# Properties predicted by machine learning

* NaCaMnTiSi2O8F (P21/c, #14): ML-r2SCAN+U shifted to the HSE06 gap efficiency of an ideal solar cell 0.5 μm thick by direct absorption 1 %